Estimates, from a fitted model

The ML-estimated forbidden gap of NaPSe4 lies near 1.6 eV. The ML-estimated forbidden gap of Na2TiCu2S4 lies near 1.9 eV. The ML-estimated forbidden gap of BaCeS3 lies near 2.2 eV. The ML-estimated forbidden gap of Bi0.375Li0.375Sr0.245Ca0.005TiO3 lies near 3.2 eV. The ML-estimated forbidden gap of Ca2TaN3 lies near 2.3 eV. The ML-estimated forbidden gap of Cs0.1In0.9Cl lies near 2.9 eV. The ML-estimated forbidden gap of TiO0.29Se1.71 lies near 0.57 eV. The ML-estimated forbidden gap of Cu3NbS3.1Se0.9 lies near 2.4 eV. The ML-estimated forbidden gap of Si3P3H6N4Cl3O lies near 4.0 eV. The ML-estimated forbidden gap of Li2ZrSeO6 (space group R3) lies near 4.3 eV. The ML-estimated forbidden gap of Sb1.77Ga0.23Te0.3 lies near 0.09 eV. The ML-estimated forbidden gap of AgRhS2 lies near 0.9 eV.